Estimates, from a fitted model

Columns: ML-estimated elastic constant C12 [gigapascals]; ML-estimated Young's modulus [GPa]; ML-estimated total thermal conductivity [W m⁻¹ K⁻¹]
SeF6 | 3.4, 10.6, 1.5
ordered RbCl0.5Br0.5 | 6.7, 18.2, 2.1
Be4Ti3B4 | 52, 423, 71
Ba4BiF11 | 43, 66, 1.0
Pr4Si3Se12 | 30, 59, 0.8
Ni0.9Au0.1 | 130, 204, 100
Gd6SeO12 | 110, 168, 2.4
SrH2O2 | 29, 48.4, 8
tetragonal Ti2Co0.75Rh0.25Ga8 (P4/mmm, no. 123) | 65, 148, 20
Pb0.97Ge0.03 (Fm-3m) | 39, 26.3, 23
Mn3.9Ge0.1 | 67, 185, 5.3
ordered K0.5Li0.5Br | 10, 24.2, 1.5
cubic HfTe1.8Se0.2 (Fd-3m, no. 227) | 18, 52, 1.5
Lu10Ga2WS20 | 43, 88, 1.6
Eu2GeO4 | 52, 105, 3.0
Ce0.9Sr0.1 | 13, 31.2, 6.5